SnZn2Sc3Zr9 (Pm, no. 6)
functional: ML-DFT (r2SCAN)
electron-phonon resistivity at 300 K: 151 μΩ·cm

Ni2CdFeSe4 (I-42m), Cd and Ni on each other's sites, charge: 0
functional: ML-DFT (r2SCAN)
total energy change on exchanging the positions of two nearby atoms: 0.17 eV

ZrGe on InGaAs2(001)
functional: ML-r²SCAN with HSE06 band edges
remark: this method failed a lab check
Schottky barrier to the conduction band: -0.12 eV

MgNbTiC (P63mc, no. 186), (10-10)-oriented surface
functional: ML-DFT (r2SCAN)
work function φ: 3.77 eV

ZnZrO3 (Pc)
functional: ML-HSE06, on the structure from r²SCANh
electronic contribution to the relative permittivity at the HSE06 level: 4.23

Sn in W at 400 K
functional: ML-DFT (r2SCAN)
segregation free energy at grain boundaries (ΔF_seg): -1.54 eV

a-ZrO2/MgW interface
functional: ML-DFT (r2SCAN)
remark: a learned potential made the glass; this method failed a lab check
effective work function of the metal on the dielectric: 3.54 eV

Sn2ZnCa2 (C2/m, no. 12), (010)-oriented surface
functional: ML-DFT (r2SCAN)
γ_surf: 0.80 J m-2

Bi3Sc3La4S9O6 (Cm, no. 8)
functional: ML-DFT (r2SCAN)
remark: without LO-TO splitting
ω_max(Γ): 548 cm^-1

Pt6Ir12Ni10Tm9 (P4/mmm, no. 123)
functional: ML-DFT (r2SCAN)
heat of formation: -0.70 eV atom⁻¹

ZrGa2O3 (P-31m, no. 162), (0001)-oriented surface
functional: ML-RPBE
hydrogen adsorption energy calculated with the RPBE functional: 0.54 eV

Sr3Ni3Cl8F4 (P-1)
functional: ML-DFT (r2SCAN)
remark: without LO-TO splitting
ω_max(Γ): 425 cm^-1

InGaAs (In fraction 0.25)/Al0.5625Ga0.4375As0.5625P0.4375 heterostructure, coherently strained to (001)-oriented AlAs
functional: ML-HSE06 with spin–orbit coupling
remark: this method failed a lab check
valence band offset E_v(In0.25Ga0.75As) − E_v(Al0.5625Ga0.4375As0.5625P0.4375): 0.54 eV

TiB12 (Fm-3m, no. 225), (110)-oriented surface
functional: ML-DFT (r2SCAN)
work function φ: 4.44 eV

NbPd3(001)/Y6WO12(11-20)
functional: ML-r²SCAN+rVV10 with HSE06 band edges
remark: this method failed a lab check
Schottky barrier to the conduction band: 0.68 eV

CaO(100)/RuSi(100) stack
functional: ML-r²SCAN+rVV10 with HSE06 band edges
valence band offset E_v(CaO) − E_v(RuSi): -2.75 eV